Crystal; Space group; Method; Im ε_inter at ħω = 1.5 eV
BeMoSi; #194; ML-r2SCAN; 20.6